Properties predicted by machine learning for real and hypothetical materials (not calculations)

According to ML-r2SCAN+rVV10 with HSE06 band edges, Ag2SO4(011) with an Ag2F(01-11) overlayer (remark: this method failed a lab check) has an electron Schottky barrier of 1.42 eV.
According to ML-r2SCAN+rVV10 with HSE06 band edges, hexagonal CdS(10-10) with a Hf(0001) overlayer (remark: this method failed a lab check) has an electron Schottky barrier of 0.08 eV.
At the ML-r2SCAN+rVV10 with HSE06 band edges level, Im-3m W(110) on P212121 BeO2H2(011) (remark: this method failed a lab check) shows an electron Schottky barrier of 2.63 eV.
At the ML-r2SCAN+rVV10 with HSE06 band edges level, LaCuOS(001) with an Ir(110) overlayer (remark: this method failed a lab check) shows an electron Schottky barrier of 1.91 eV.
At the ML-r2SCAN+rVV10 with HSE06 band edges level, P6422 TaSi2(0001) on Fm-3m HfO2(111) (remark: this method failed a lab check) shows an electron Schottky barrier of 1.65 eV.
At the ML-r2SCAN+rVV10 with HSE06 band edges level, Y2SiO5(11-1) with a V2AlC(0001) overlayer (remark: this method failed a lab check) shows an electron Schottky barrier of 1.67 eV.
At the ML-r2SCAN+rVV10 with HSE06 band edges level, LaCuOS(001) with a Pt2Si(112) overlayer (remark: this method failed a lab check) shows an electron Schottky barrier of 2.28 eV.
At the ML-r2SCAN+rVV10 with HSE06 band edges level, CaCO3(0001) with a SrSn(010) overlayer (remark: this method failed a lab check) shows an electron Schottky barrier of 1.58 eV.